Approximate values: calculated results with some random noise added.

Approximate HSE06 with spin–orbit coupling predicts the electron barrier from the first layer into the second for SiGe (78.125% Ge)/SiGe (59.375% Ge) on a (001) Si0.25Ge0.75 substrate to be about -0.11 eV.
In the case of a (21-30) GB in Ru (configuration 2) with interstitial C at site 1, the segregation energy per defect from approximate HSE06 (Ansatz, on a learned potential's structure, mesh ang: 24) is -1.42 eV.
As for PtSTe on PbI2, the electron barrier from the lower sheet into the upper with approximate r2SCAN+rVV10 with HSE06 band edges comes out at about 0.66 eV.
The transition level above valence band (+1/0) that approximate PBE0 assigns to the Mg_Hf–Sn_Hf pair in m-HfO2 (remark: the host may rearrange around Mg_Hf–Sn_Hf(+1); a lower state of Mg_Hf–Sn_Hf(+1) may be missing) is about 0.80 eV.
Estimated vacancy formation energy for diffusion of Au-site Sn via Au vacancies in fcc Au (approximate r2SCAN): about 0.20 eV.
The migration barrier (in all three dimensions) for diffusion of interstitial Ga in zincblende AlAs (q = +1), according to approximate r2SCAN, is about 1.15 eV.
Property: valence offset (film less substrate); system: cubic CdS(111)A on an InSe(0001) (P-6m2) substrate; approximate r2SCAN+rVV10 with HSE06 band edges value: -0.13 eV.
Our approximate HSE06 estimate of the segregation energy (from the interior of Si0.75Ge0.25) for Sn in place of Ge or Si at the interface of Si0.75Ge0.25 on Si(001) (1.69×10¹⁴ per cm²) (remark: the alloy is an ordered stand-in) is 0.02 eV.
For the migration barrier (within the (0 0 1) plane) of Br migration by the interstitial mechanism in La2O3 (P-3m1, hexagonal, charge -1), approximate r2SCAN yields 0.8 eV.
We consider the Ge/Si(001) heterostructure with an interfacial Ge or Si atom replaced by Zn (1.69 x 10^14 cm^-2), for which the approximate r2SCAN energy relative to the main interface site (in place of Si, in the third atomic layer of Si) is about 0.64 eV.
The predicted metastable transition level above valence band (+2/+1) for the C_O–Si_Hf pair in m-HfO2, using approximate r2SCAN, is about 2.62 eV.
